According to ML-r²SCAN, the Vac_Se[0] defect in Na2HfSe3 (No. 12) (Se-rich limit) has a defect formation energy of 4.44 eV. According to ML-r2SCAN+rVV10, the Vac_Ca[0] defect in CaInTe2 (No. 123) (Ca-rich limit) has a defect formation energy of 3.70 eV. According to ML-r²SCAN, a neutral N vacancy in V3O6N (Cm) (N-rich) has a defect formation energy of 0.94 eV. At the ML-r2SCAN+U level, the Va_O[0] defect in Rh11VO18 (No. 7) (O-rich limit) shows a defect formation energy of 3.17 eV. According to ML-r²SCAN, the Vac_Se[0] defect in RbTmSe2 (No. 166) (Se-rich limit) has a defect formation energy of 5.05 eV. According to ML-r²SCAN, a neutral C vacancy in DyHf4C6 (Cmcm) (C-rich) has a defect formation energy of 0.28 eV. At the ML-r²SCAN level, the Vac_Zn[0] defect in K3NaZn12O14 (No. 6) (Zn-rich limit) shows a defect formation energy of 5.01 eV. At the ML-r2SCAN+U level, the Vac_O[0] defect in LiCaCu4Al4Si5O20(AsO4) (No. 120) (O-rich limit) shows a defect formation energy of 2.05 eV. According to ML-r²SCAN, the Vac_Pt[0] defect in ZrPt3 (No. 221) (Pt-rich limit) has a defect formation energy of 1.91 eV. According to ML-r²SCAN, the Vac_Se[0] defect in Ba3Ta4NbSe15 (No. 127) (Se-rich limit) has a defect formation energy of 1.78 eV. At the ML-r2SCAN+rVV10 level, the Vac_Se[0] defect in RhAsSe (No. 148) (Se-rich limit) shows a defect formation energy of 3.71 eV. According to ML-r²SCAN, a neutral S vacancy in Ba2TaVS6 (C2/m) (S-rich) has a defect formation energy of 2.03 eV.